A fitted model's guesses for materials that may not exist.

an ML model of a dielectric-dependent hybrid+SOC run on β-Ga2O3/β-AlIn0.25Ga0.75O3 on β-Al0.75In0.5Ga0.75O3(010) (remark: this method failed a lab check) finished: valence band offset (β-Ga2O3 relative to β-AlIn0.25Ga0.75O3) = 0.10 eV
an ML model of a dielectric-dependent hybrid+SOC run on interface of YIn0.75Sc0.25O3 with Ag0.5K0.5NbO3 on BaTiO3(001) (remark: this method failed a lab check) finished: valence band offset (YSc0.25In0.75O3 relative to K0.5Ag0.5NbO3) = -0.42 eV
an ML model of a dielectric-dependent hybrid+SOC run on interface of Y0.5La0.5GaO3 with LaY0.25Al0.75O3 on SrTiO3(001) (remark: this method failed a lab check) finished: valence band offset (La0.5Y0.5GaO3 relative to LaAl0.75Y0.25O3) = -0.13 eV
an ML model of a dielectric-dependent hybrid+SOC run on interface of Pb0.5Ca0.5TiO3 with Pb0.5Ba0.5HfO3 on SrHf0.75Ti0.25O3(001) (remark: this method failed a lab check) finished: valence band offset (Ca0.5Pb0.5TiO3 relative to Ba0.5Pb0.5HfO3) = 0.59 eV
an ML model of a dielectric-dependent hybrid+SOC run on interface of BaSnO3 with Ba0.5Pb0.5Zr0.75Hf0.25O3 on PbHfO3(001) (remark: this method failed a lab check) finished: valence band offset (BaSnO3 relative to Ba0.5Pb0.5Zr0.75Hf0.25O3) = -1.02 eV
an ML model of a dielectric-dependent hybrid+SOC run on interface of Ag0.5Na0.5SbO3 with Pb0.5Ba0.5TiO3 on YAl0.5Sc0.5O3(001) (remark: this method failed a lab check) finished: valence band offset (Na0.5Ag0.5SbO3 relative to Ba0.5Pb0.5TiO3) = -0.50 eV
an ML model of a dielectric-dependent hybrid+SOC run on interface of SrZrO3 with PbSnO3 on SrTiO3(001) (remark: this method failed a lab check) finished: valence band offset (SrZrO3 relative to PbSnO3) = -0.94 eV
an ML model of a dielectric-dependent hybrid+SOC run on interface of β-Ga1.25Al0.75O3 with β-Al1.5In0.25Ga0.25O3 on β-Al0.25Ga1.75O3(−201) (remark: this method failed a lab check) finished: valence band offset (β-Al0.75Ga1.25O3 relative to β-Al1.5In0.25Ga0.25O3) = 0.05 eV
an ML model of a dielectric-dependent hybrid+SOC run on interface of CaSn0.5Zr0.5O3 with Na0.5K0.5TaO3 on PbSnO3(001) (remark: this method failed a lab check) finished: valence band offset (CaZr0.5Sn0.5O3 relative to K0.5Na0.5TaO3) = -0.63 eV
an ML model of a dielectric-dependent hybrid+SOC run on interface of β-Al1.25In0.25Ga0.5O3 with β-Ga0.5Al1.5O3 on β-Al0.25Ga1.75O3(010) (remark: this method failed a lab check) finished: valence band offset (β-Al1.25In0.25Ga0.5O3 relative to β-Al1.5Ga0.5O3) = -0.01 eV
an ML model of a dielectric-dependent hybrid+SOC run on interface of β-Ga1.75In0.25O3 with β-Ga1.5In0.5O3 on β-Al0.5In0.5GaO3(−201) (remark: this method failed a lab check) finished: valence band offset (β-In0.25Ga1.75O3 relative to β-In0.5Ga1.5O3) = -0.13 eV
an ML model of a dielectric-dependent hybrid+SOC run on interface of β-Ga1.5In0.5O3 with β-Ga2O3 on β-Ga2O3(001) (remark: this method failed a lab check) finished: valence band offset (β-In0.5Ga1.5O3 relative to β-Ga2O3) = 0.11 eV